1. Sr2Ta2O7(010) [Cmcm] on an AgAlSe2(101) [I-42d] substrate: ML-r2SCAN+rVV10 with HSE06 band edges valence band step from the substrate to the film -2.33 eV
2. InMo3N5 (No. 38): ML-r²SCAN estimated band-gap energy 0.00 eV